Calculated results with some random noise added

Compound; Symmetry; System; Theory; Remark; Result
beta-Si3N4; P63/m; O on N's site next to Si on N's site; approximate HSE06; -; +2/0 level, VBM-referenced 3.09 eV
monoclinic ZrO2; -; nearest-neighbor pair of interstitial H and a La_Zr substitution; approximate HSE06; the host may rearrange around La_Zr–H_i(+2); thermodynamic +2/+1 level above the valence band 0.27 eV